Formula & Space group & Theory & Static dielectric constant \\
\hline
CuZrO3 & P21/m & ML-r2SCANh & 14.2 \\
Ba$_4$TiTaO$_8$ & Cmmm & ML-r2SCAN+U and HSE06 & 21.2 \\
ZnBr$_2$ & I4$_1$/acd & ML-r2SCAN and r2SCAN+rVV10 & 5.65 \\
FeSc$_{15}$O$_{24}$ & R$\bar{3}$ & ML-r²SCAN & 17.5 \\
Ba8TeSe6O & P2/c & ML-r2SCAN and r2SCAN+rVV10 & 14.2 \\
PV$_3$O$_6$ & R3 & ML-r2SCAN, with HSE06's ε∞ & 18.5 \\
ZnHfSb$_2$O$_6$ & P1 & ML-r²SCAN & 19.7 \\
MnTa$_2$O$_6$ & Pbcn & ML-r2SCAN+U and HSE06 & 20.3 \\
BaAl$_2$Se$_4$ & Cccm & ML-r2SCAN and r2SCAN+rVV10 & 8.1 \\
TlDyTe$_2$ & R$\bar{3}$m & ML-r2SCAN and r2SCAN+rVV10 & 20.1 \\
CuScSnS3 & P21/m & ML-r2SCAN and r2SCAN+rVV10 & 30.7 \\
ordered Ca$_{0.5}$Sr$_{0.5}$CrO$_4$ & R$\bar{3}$ & ML-r²SCAN & 9.9 \\
CoSn$_2$Pb$_2$O$_8$ & R3 & ML-r2SCAN+U and HSE06 & 24.0 \\
SiGeH$_2$Se$_3$ & P2$_1$/c & ML-r²SCAN & 6.11 \\
NaTlHfF6 & P-31c & ML-r²SCAN & 9.3 \\
K$_3$Tl$_3$PtO$_8$ & R$\bar{3}$m & ML-r²SCAN & 11.5 \\